compound	functional	remark	ΔEv (YScO3 relative to SrZr0.5Hf0.5O3) [eV]
YScO3–SrZrxHf1−xO3 (x = 0.5) heterointerface, coherently strained to (001)-oriented AgTaO3	an ML model of a dielectric-dependent hybrid+SOC	this method failed a lab check	0.55